Estimated by a model fitted to DFT

| Formula | Theory | Work of separation (WoS) [J/m^2] |
|---|---|---|
| Fm-3m GeTe(111) on P-3m1 ZrS2(0001) | ML-predicted r2SCAN+rVV10 | 0.31 |